ML-r2SCAN + spin-orbit coupling predicts that Na3BaMg2Sb2As [Amm2, #38] has a valence spin splitting of 0.08 meV. ML-r2SCAN + spin-orbit coupling gives SrCaZrTe4 [P2/m, #10] a valence spin splitting of 0.00 meV. ML-r2SCAN + spin-orbit coupling gives Se9H8Cl2O3 [P2_1, #4] a valence spin splitting of 10.24 meV. ML-r2SCAN + spin-orbit coupling predicts that selenium(VI) oxide [P2_12_12_1, #19] has a valence spin splitting of 0.55 meV. ML-r2SCAN + spin-orbit coupling gives Fr2RbGa3F12 [R-3m, #166] a valence spin splitting of 0.00 meV. ML-r2SCAN + spin-orbit coupling gives Na2SrThTe4 [P2/m, #10] a valence spin splitting of 0.00 meV. ML-r2SCAN + spin-orbit coupling gives C5H8N4OS [P2_1/c, #14] a valence spin splitting of 0.00 meV. ML-r2SCAN + spin-orbit coupling gives KLi3ThO4 [Pnma, #62] a valence spin splitting of 0.00 meV. ML-r2SCAN + spin-orbit coupling predicts that YbHCl [P4/nmm, #129] has a valence spin splitting of 0.02 meV. ML-r2SCAN + spin-orbit coupling predicts that C16H11Cl4CsTe6 [P-1] has a valence spin splitting of 0.00 meV. ML-r2SCAN + spin-orbit coupling predicts that CsNaIn2Se2 [Amm2, #38] has a valence spin splitting of 11.37 meV. ML-r2SCAN + spin-orbit coupling gives Ga7AsN8 [Cm, #8] a valence spin splitting of 0.20 meV. ML-r2SCAN + spin-orbit coupling gives CsLuCaSe3 [P2_1/m, #11] a valence spin splitting of 0.00 meV. ML-r2SCAN + spin-orbit coupling predicts that zinc dioxide [P4_32_12, #96] has a valence spin splitting of 0.53 meV. ML-r2SCAN + spin-orbit coupling gives Ac2TeO6 [P21/c] a valence spin splitting of 0.00 meV. ML-r2SCAN + spin-orbit coupling predicts that TlCsCl2 [Amm2, #38] has a valence spin splitting of 3.81 meV.